Task: estimate the ML-r2SCAN+rVV10 result for zinc tin gallium zirconium oxide glass (Zn0.34Sn0.28Ga0.24Zr0.14O1.54) (remark: a learned potential made the glass).
Answer: density 5.8 g/cm^3

Q: What does ML-DFT-r2SCAN give for BaPbMg3F10 (C2/m)?
A: The effective mass (holes) is 6 m0.

Task: estimate the ML-DFT-HSE06 result for B1 Ba2 In1 La2 Se10 Sr2 (C2/m).
Answer: predicted energy band gap 2.0 eV

Task: estimate the ML-DFT-PBEsol result for Nb5 V3 (P4/mmm).
Answer: electrical resistivity at 300 K 34 μΩ-cm

Task: estimate the ML-DFT-r2SCAN result for As5 Ca3 In1 W1(001) (Pm).
Answer: r2SCAN-calculated hydrogen adsorption energy ΔE_H -0.2 eV

Q: What does ML-r2SCAN with HSE06 band edges give for Ag vacancy in Ag2Na4Be2O5 (P42/mnm) (remark: further charges may be stable)?
A: The E(0/−) - E_VBM is 1.1 eV.

Task: estimate the ML model of a dielectric-dependent hybrid with spin–orbit coupling result for the junction between β-Al0.25In0.5Ga1.25O3 and β-AlGa0.5In0.5O3, strained to β-Al0.5Ga1.5O3 (−201) (remark: this method failed a lab check).
Answer: valence band offset of β-Al0.25In0.5Ga1.25O3 with respect to β-AlIn0.5Ga0.5O3 0.2 eV

Q: What does an ML model of a dielectric-dependent hybrid with spin–orbit coupling give for the junction between Pb0.5Ba0.5TiO3 and AgNbO3, strained to Ba0.5Pb0.5TiO3 (001) (remark: this method failed a lab check)?
A: The conduction band offset of AgNbO3 with respect to Ba0.5Pb0.5TiO3 is -0.4 eV.

Q: What does ML-r2SCAN+rVV10 give for zinc-blende InBi(110)?
A: The work function is 4.2 eV.

Q: What does ML-r2SCAN+rVV10 give for SiGeHfON glass (33.4 at.% Si, 3.1 at.% Ge, 1.9 at.% Hf, 31.4 at.% O and 30.2 at.% N) (remark: a learned potential made the glass)?
A: The ΔE_form is -1.9 eV per atom.

Task: estimate the ML-r2SCAN+U result for ZnMo2O7 (R-3).
Answer: elastic shear modulus 15 GPa

Q: What does ML-DFT-r2SCAN give for Hf1 In2 Ni2 Ti1 (I-42d)?
A: The effective mass (holes) is 1.4 m0.